{"compound": "I4/mmm Na4OI2(001) on I41/amd WB(001)", "method": "ML-r²SCAN+rVV10", "remark": "this method failed a lab check", "ideal work of separation [J/m²]": 0.48}
{"compound": "OsMoS4", "space_group": "P-6m2", "system": "Os vacancy", "method": "ML-r²SCAN+rVV10 with HSE06 band edges", "remark": "further charges may be stable", "trap level Et − Ev (0/-) [eV]": 0.55}
{"compound": "a-ZrO2 with a crystalline Mo3Mg metal gate, with 4.5 interfacial O atoms per nm²", "method": "ML-r²SCAN", "remark": "a learned potential made the glass", "work of separation with slabs frozen at the interface geometry [J/m²]": 3.21}
{"compound": "Al14 Ba7 Bi2 S28 Te3", "space_group": "#2", "method": "ML-r²SCAN", "CBM effective mass [m_0]": 2.69}
{"compound": "hexagonal dihafnium sulfide (0001)/trigonal praseodymium(III) oxide (01-11) stack", "method": "ML-r²SCAN+rVV10 with HSE06 band edges", "remark": "this method failed a lab check; 4f levels left out", "Schottky barrier to the conduction band [eV]": 0.76}
{"compound": "CuBeGaSe3", "space_group": "Cm", "system": "Ti on Cu's site, in the growth that favours it most", "method": "ML-r²SCAN with HSE06 band edges", "remark": "further charges may be stable", "formation energy with the Fermi level at midgap [eV]": 2.37}
{"compound": "Ca3 Ga2 N8 Si1 Sn2(0001)", "space_group": "#164", "method": "ML-r²SCAN", "E_vac − E_VBM [eV]": 4.89}
{"compound": "Ca2 S1 Se1", "space_group": "#166", "system": "for T = 300 K", "method": "ML-r²SCAN+rVV10", "kL (no isotope scattering) [W/mK]": 11.0}
{"compound": "K2 Mg1 O6 Pd2", "space_group": "#12", "method": "ML-r²SCAN", "CBM effective mass [m_0]": 2.19}
{"compound": "glassy boron strontium oxynitride (Sr/(B+Sr) = 0.05, N/(N+O) = 0.12)", "method": "ML-r²SCAN+rVV10", "remark": "a learned potential made the glass", "elastic modulus [GPa]": 45.8}
{"compound": "Ba4 S3 Se1", "space_group": "#123", "system": "for T = 300 K", "method": "ML-r²SCAN+rVV10", "kL (no isotope scattering) [W/mK]": 5.1}
{"compound": "Al0.6875Ga0.3125As0.875Sb0.125/Al0.75In0.25P heterojunction, coherently strained to (001)-oriented InP", "method": "ML-HSE06 + SOC", "remark": "this method failed a lab check", "valence band step from In0.25Al0.75P to Al0.6875Ga0.3125As0.875Sb0.125 [eV]": 0.48}
{"compound": "C18H12F3GdTe3", "space_group": "P-1", "method": "ML-r²SCAN+rVV10", "mh* [m_0]": 3.00}
{"compound": "Cr1 O8 Rb4 Tl1", "space_group": "#8", "method": "ML-r²SCAN+U", "bulk modulus B [GPa]": 27.4}
{"compound": "Al4 Ba1 Pt4(121)", "space_group": "#87", "method": "ML-r²SCAN", "WF [eV]": 3.86}
{"compound": "tetragonal silver indium sulfide (101)/trigonal GST(0001) junction", "method": "ML-r²SCAN+rVV10 with HSE06 band edges", "valence band step from Ge2Sb2Te5 to AgInS2 [eV]": -0.95}
{"compound": "F1 H1 Sn1(100)", "space_group": "#14", "method": "ML-r²SCAN", "surface energy γ [J/m²]": 0.07}
{"compound": "glassy Sr0.43Se0.42Ge0.15", "method": "ML-r²SCAN+rVV10", "remark": "a learned potential made the glass", "elastic modulus [GPa]": 35.7}
{"compound": "ZnCoAs2O7", "space_group": "P21/c", "method": "ML-r²SCAN", "mh* [m_0]": 21.6}
{"compound": "amorphous P49Al21La16Pd14 oxide", "method": "ML-r²SCAN", "remark": "a learned potential made the glass", "total dielectric constant (electronic + ionic)": 8.7}
{"compound": "TlPrF6", "space_group": "P321", "method": "ML-r²SCAN+rVV10", "ΔHf [eV per atom]": -3.24}
{"compound": "B1 O1 W1 Zr2", "space_group": "#123", "method": "ML-GGA-PBEsol", "room-temperature resistivity [micro-ohm cm]": 21.4}
{"compound": "Mn1 Nb1 O6 P2", "space_group": "#188", "system": "for T = 300 K", "method": "ML-r²SCAN+U", "kL (no isotope scattering) [W/mK]": 5.1}
{"compound": "glassy Hf0.46Nb0.29Al0.13Ti0.12O2.08", "method": "ML-r²SCAN+rVV10", "remark": "a learned potential made the glass", "mass density ρm [g/cm³]": 6.59}
{"compound": "cubic calcium selenide (100)/monoclinic boron carbide (010) junction", "method": "ML-r²SCAN+rVV10 with HSE06 band edges", "valence band step from B4C to CaSe [eV]": -0.18}
{"compound": "film of fcc platinum(111) on trigonal MgAl2C2(0001), coincidence cell 2", "method": "ML-r²SCAN+rVV10", "remark": "this method failed a lab check", "ideal work of separation [J/m²]": 2.68}
{"compound": "CNAS (Ca3Al3NbSi2O14)", "system": "B substitutional on Si", "method": "ML-r²SCAN with HSE06 band edges", "remark": "further charges may be stable", "trap level Et − Ev (0/-) [eV]": 1.82}
{"compound": "MgAg2Zn2", "space_group": "C2/m", "method": "ML-r²SCAN", "shear modulus G [GPa]": 27.8}
{"compound": "Co1 Mn5 Ti6", "space_group": "#71", "method": "ML-r²SCAN", "plasma energy [eV]": 4.31}
{"compound": "film of anti-ThCr2Si2-type Gd2BiO2(101) on L21 Co2MnSn(100)", "method": "ML-r²SCAN+rVV10", "remark": "this method failed a lab check", "ideal work of separation [J/m²]": 2.22}
{"compound": "glassy Zn0.61Hf0.2Zr0.12In0.07O1.35", "method": "ML-r²SCAN+rVV10", "remark": "a learned potential made the glass", "formation energy [eV per atom]": -2.41}
{"compound": "O11 Te2 V2", "space_group": "#166", "method": "ML-r²SCAN+U", "remark": "without LO-TO splitting", "maximum zone-center phonon frequency (no LO-TO splitting) [cm^-1]": 988}